monoclinic Ba<sub>2</sub>Al<sub>15</sub>In<sub>9</sub>Si<sub>8</sub>Se<sub>22</sub> in #4; ML-r2SCANh; volumetric mass density: 4.15 g/cm³
rhombohedral ZrCuTe<sub>3</sub>AsSe<sub>4</sub> in #160; ML-r2SCAN+rVV10; bulk modulus B: 31 GPa
orthorhombic Gd<sub>2</sub>InSbO<sub>7</sub> in #74; ML-r2SCAN; mean polar LO phonon energy: 57.0 meV
Ag2HgGeTeS3 in Cm; ML-r2SCAN shifted to the HSE06 gap; direct absorption onset at α = 1 μm⁻¹: 1.00 eV
trigonal Y<sub>3</sub>Fe<sub>2</sub>Ni<sub>6</sub>Pt<sub>13</sub> in #156; ML-r2SCAN; second-order elastic constant C<sub>33</sub>: 312 GPa
monoclinic La<sub>2</sub>PdSiO<sub>6</sub> in #9; ML-r2SCAN+rVV10; cohesive energy: 6.44 eV atom⁻¹
tetragonal GaWTiO<sub>6</sub> in #102; ML-r2SCAN+U; bulk modulus B: 240 GPa
cubic Ba<sub>4</sub>AgTa<sub>3</sub>O<sub>12</sub> in #229; ML-r2SCAN; electron polaron coupling constant α: 3.53